# Surrogate-model predictions

Crystal & Symmetry & Method & Electron band mass [m₀] \\
\hline
monoclinic Rb$_{4}$Cu$_{2}$HgO$_{4}$ & Cc, No. 9 & ML-r2SCAN+U & 1.47 \\
triclinic Ag$_{6}$SeSF$_{2}$ & P1, No. 1 & ML-DFT (r2SCAN) & 0.37 \\
triclinic Zr$_{4}$Mo$_{7}$SeO$_{32}$ & P1, No. 1 & ML-DFT (r2SCAN) & 3.3 \\
monoclinic Na$_{3}$GaTi$_{2}$Nb$_{2}$O$_{12}$ & C2, No. 5 & ML-DFT (r2SCAN) & 1.63 \\
Rb12Sn2PCl5F16 & Cmc21 & ML-r2SCAN+rVV10 & 4.5 \\
monoclinic Sr$_{2}$SiF$_{8}$ & C2/m, No. 12 & ML-DFT (r2SCAN) & 0.59 \\
rhombohedral Bi$_{2}$NiPdO$_{6}$ & R3, No. 146 & ML-r2SCAN+U & 0.98 \\
triclinic Ca$_{9}$Mn$_{3}$(PO$_{4}$)$_{8}$ & P-1, No. 2 & ML-r2SCAN+U & 0.61 \\
tetragonal ScGeTaN$_{4}$ & P4$_{1}$, No. 76 & ML-DFT (r2SCAN) & 0.35 \\
monoclinic BiSnF$_{5}$ & Pm, No. 6 & ML-r2SCAN+rVV10 & 0.95 \\
triclinic Ac$_{2}$H$_{9}$FFeN$_{3}$O$_{3}$S & P-1, No. 2 & ML-r2SCAN+rVV10 & 23.6 \\
cubic Al$_{3}$Cr$_{5}$O$_{12}$ & I-43m, No. 217 & ML-DFT (r2SCAN) & 6.1 \\
monoclinic Ca$_{2}$MgTaO$_{5}$F & Pc, No. 7 & ML-DFT (r2SCAN) & 2.56 \\
AcTeBr & Pnma & ML-r2SCAN+rVV10 & 0.48 \\
triclinic Ga$_{2}$H$_{2}$RhO$_{3}$F$_{5}$ & P1, No. 1 & ML-DFT (r2SCAN) & 2.11 \\
Na6Si2O7 & P-421m & ML-DFT (r2SCAN) & 0.50 \\
orthorhombic ScEuMnS$_{3}$ & Pnma, No. 62 & ML-DFT (r2SCAN) & 1.05 \\
orthorhombic Cs$_{2}$CdTiO$_{4}$ & Pca2$_{1}$, No. 29 & ML-r2SCAN+U & 0.53 \\
trigonal Fr$_{2}$PuZr$_{4}$AgHg$_{2}$I$_{14}$ & P3m1, No. 156 & ML-r2SCAN+rVV10 & 6.4 \\
Sr3Sc2O5Br2 & I4/mmm & ML-DFT (r2SCAN) & 0.69 \\
trigonal Cs$_{3}$La$_{3}$O$_{8}$ & P-3m1, No. 164 & ML-r2SCAN+U & 1.51 \\
Li2MgThS4 & I-42m & ML-DFT (r2SCAN) & 0.86 \\
triclinic C$_{15}$H$_{18}$ClBrTi$_{2}$ & P-1, No. 2 & ML-r2SCAN+rVV10 & 18.6 \\
rhombohedral Sb$_{3}$AsS$_{6}$ & R3m, No. 160 & ML-r2SCAN+rVV10 & 0.31 \\